SiSe (Fm-3m, cubic) was studied in ML-hybrid DFT (HSE06), where its predicted band gap equals 0.00 eV.

the VTe2/1L-WSi2N4 contact was studied in ML-r²SCAN+rVV10, where its work per unit area to rigidly separate the interface equals 0.29 J/m^2.

Within ML-DFT (r2SCAN), MnAg3Sb2Au2 (I4/mmm, tetragonal) is found to have a shear modulus of 19.0 GPa.

Within ML-DFT (r2SCAN), Rb2CuCl4(110) surface (Cmce, orthorhombic) is found to have an ionisation energy of 5.97 eV.